These calculated values have been blurred a little, so none is exact

At the approximate HSE level, a titanium dopant on a hafnium site adjacent to an oxygen monovacancy (Ti<sub>Hf</sub>–V<sub>O</sub>) in orthorhombic hafnium dioxide (HfO<sub>2</sub>) (#29) (remark: the host may rearrange around Ti_Hf(+2)) shows a pair binding energy (positive if bound) for Fermi level at the host's own trapped hole's level of 0.56 eV.